Learned estimates of DFT results for materials that may not exist

ML-r²SCAN+rVV10 run on Pb(001) on Si2N2O(110) (sinoite structure) (remark: this method failed a lab check) finished: angle of contact = 39 degrees
ML-r²SCAN+rVV10 run on CuAu(101) on NiSi2(110) (fluorite structure) (remark: this method failed a lab check) finished: angle of contact = 38 degrees
ML-r²SCAN+rVV10 run on Hf(0001) on BaF2(111) (fluorite structure) (remark: this method failed a lab check) finished: angle of contact = 128 degrees
ML-r²SCAN+rVV10 run on Pd(111)–MoB2(01−12) interface (remark: this method failed a lab check) finished: angle of contact = 2 degrees